Surrogate-model predictions

4H-SiC, defect pair of interstitial vanadium and substitutional Sc on the Si site by ML-hybrid DFT (HSE06) -> pairing energy ((Sc_Si-vanadiumᵢ)⁻ formed from Sc_Si⁻ + vanadiumᵢ⁰, positive if bound) 0.75 eV